# Learned estimates of DFT results for materials that may not exist

ML-HSEsol run on Cr8Co4Ag4Te15S (P1, triclinic) finished: predicted band gap = 0.22 eV
ML-HSE run on C4H15NO12Si5 (P2_1, monoclinic) finished: predicted band gap = 7.30 eV
ML-HSE run on SnCoV (I4mm, tetragonal) finished: predicted band gap = 0.00 eV
ML-HSE run on Ru3Sc2Sm9O24 (Cmcm, orthorhombic) (remark: 4f levels left out) finished: predicted band gap = 2.25 eV